Machine-learning estimates for possibly hypothetical materials (not first-principles results)

crystal  theory  Schottky barrier Φ_n [eV]
Sb(0001) on Al2O3(11−20) (corundum structure)  ML-r²SCAN+rVV10 with HSE06 band edges  3.26